Machine-learning estimates, not calculations

crystal & theory & remark & work of separation [J/m²] \\
\hline
Pnma ZrGe(001) on Cccm SrGa2Te4(110) & ML-predicted r2SCAN+rVV10 & this method failed a lab check: work of separation & 1.17 \\
YNi2(111)/SrO(100) stack & ML-predicted r2SCAN+rVV10 & this method failed a lab check: work of separation & 1.25 \\
Mn5Ge3(10-10)/hexagonal CdS(11-20) stack & ML-predicted r2SCAN+rVV10 & this method failed a lab check: work of separation & 1.01 \\
BiOF(001)/CrN(100) stack & ML-predicted r2SCAN+rVV10 & - & 1.04 \\
Ir(111)/SrSnO3(010) stack & ML-predicted r2SCAN+rVV10 & this method failed a lab check: work of separation & 2.14 \\
F-43m ScNiSb(110) on F-43m TaRuSb(110) & ML-predicted r2SCAN+rVV10 & - & 3.83 \\
C2/m TaTe2(20-1) on P63/mmc MnSb(10-10) & ML-predicted r2SCAN+rVV10 & - & 0.48 \\
Mo5Si3(101)/LaMg3(110) stack & ML-predicted r2SCAN+rVV10 & - & 2.68 \\
SrHg(100)/WC(10-10) stack & ML-predicted r2SCAN+rVV10 & - & 2.64 \\
TiN(001) on SiC(11−20) (4H structure) & ML-predicted r2SCAN+rVV10 & this method failed its lab check & 2.15 \\
Ru2Si(010)/Nb5Te4(100) stack & ML-predicted r2SCAN+rVV10 & - & 1.21 \\
P-3m1 PtSe2(0001) on P61 In2Se3(10-10) & ML-predicted r2SCAN+rVV10 & this method failed a lab check: work of separation & 0.26 \\
MgSb2O6(101)/SrCaGe(100) stack & ML-predicted r2SCAN+rVV10 & - & 1.78 \\
C2/m Gd3BiO3(20-1) on P4mm PbTiO3(100) & ML-predicted r2SCAN+rVV10 & - & 1.72 \\
TiAl3(101)/MnPt(101) stack & ML-predicted r2SCAN+rVV10 & - & 3.52 \\
Ru2Si(001)/Au(100) stack & ML-predicted r2SCAN+rVV10 & - & 2.82 \\
Pm-3m YPd3(111) on Pm-3m TmTl(110) & ML-predicted r2SCAN+rVV10 & - & 2.68 \\
Fm-3m CaSe(100) on Fdd2 Sr3P4(100) & ML-predicted r2SCAN+rVV10 & - & 0.47 \\
Ta4AlC3(0001)/Pt(100) stack & ML-predicted r2SCAN+rVV10 & - & 6.58 \\
Ir(111)/PtCoO2(01-12) stack & ML-predicted r2SCAN+rVV10 & - & 2.86 \\
BAs(111)B/RbErO2(0001) stack & ML-predicted r2SCAN+rVV10 & - & 0.53 \\
P-3m1 Sc2C(0001) on R-3m B(10-11) & ML-predicted r2SCAN+rVV10 & this method failed a lab check: work of separation & 4 \\
P-421c Pd4Se(100) on P-31c Ti6O(0001) & ML-predicted r2SCAN+rVV10 & - & 5.34 \\
Pnma PdGe(011) on P42/mnm TiO2(100) & ML-predicted r2SCAN+rVV10 & this method failed a lab check: work of separation & 0.63 \\
LaRh2(110)/ScGe2(010) stack & ML-predicted r2SCAN+rVV10 & - & 3.48 \\
BaMoO3(110)/CuInS2(110) stack & ML-predicted r2SCAN+rVV10 & this method failed a lab check: work of separation & 1.28 \\
Ti-terminated 312 MAX-type Ti3SiC2(0001) covered by CuPd(110) & ML-predicted r2SCAN+rVV10 & this method has passed no lab check, and failed one on pairs that react & 4.73 \\
Fd-3m LaNi2(100) on P63/mmc MnAs(10-10) & ML-predicted r2SCAN+rVV10 & - & 2.39 \\
Pnma SrRuO3(010) on Fdd2 TiP2S6(100) & ML-predicted r2SCAN+rVV10 & this method failed a lab check: work of separation & 0.64 \\
t-HfO2(100)/InI(010) stack & ML-predicted r2SCAN+rVV10 & - & 0.58 \\
InSb(100)/AuBr(001) stack & ML-predicted r2SCAN+rVV10 & - & 0.24 \\
SrH2(100)/KrF2(101) stack & ML-predicted r2SCAN+rVV10 & - & 5.24 \\